Throughout this document, values are a machine-learned model's estimates of what the named functional would produce, not calculations or measurements. Some random noise has been added.

For a single Bi atom replacing Si at the interface that Si(111) forms with BaGe (relaxed from COD 2311050) (remark: an idealized interface), ML-predicted r2SCAN gives the segregation energy (best interface site versus semiconductor bulk, negative values favour pile-up) as about -1.5 eV.
If ML-predicted r2SCAN+rVV10 is used for NaCl(001) (rock salt structure) covered first with 4.8 Ti atoms per square nanometre and then with Sb(0001) (remark: this method failed a lab check: a work of adhesion's change between two substrates), the resulting work of separation (relaxed, with the impurity staying on whichever surface gives the lower energy) is about 0.2 J/m².
With ML-predicted HSE06, the binding energy (cost of moving the two defects far apart, all species neutral) for one P atom in place of a host As atom next to one Mg atom in place of a host Ga atom in zinc-blende GaAs is 0.5 eV.
With the ML-predicted HSE06 functional, the neutral-state binding energy for the C_i defect with one Li atom in an interstitial position as its nearest neighbour in rutile GeO2 works out to about 1.3 eV.
What does ML-predicted r2SCAN give for the interfacial dopant segregation energy of the S_i defect at the TiIr (relaxed from COD 1523519)/Si(110) interface (remark: an idealized interface)? about -1.4 eV.
Entry for the Cr interstitial immediately neighbouring Nb at an interstitial site in wurtzite ZnO: ML-predicted HSE06 pair binding energy (neutral charge states, negative if unbound) = 1.97 eV.
For the pair binding strength (energy by which the neutral pair lies below its separate neutral constituents) of a defect pair in SiGe, ordered as zinc blende (the real alloy is random) with the V_Ge defect next to the Ta interstitial, ML-predicted HSE06 yields 2.75 eV.
Within the ML-predicted HSE06 approximation, the binding energy (cost of moving the two defects far apart, all species neutral) for Ru on the Ge sublattice paired with a single As atom replacing Si at nearest-neighbour distance in SiGe, ordered as zinc blende (the real alloy is random) takes the value 1.67 eV.
When the B interstitial immediately neighbouring C occupying one Zn site in ZnSe is treated with ML-predicted HSE06, the binding energy (drop in energy from two distant neutral defects to one neutral pair) is 4.0 eV.
In ML-predicted r2SCAN, the dopant segregation energy associated with N on a host lattice site at the Si(001) face beneath a layer of Er (remark: an idealized interface) is about -3.0 eV.
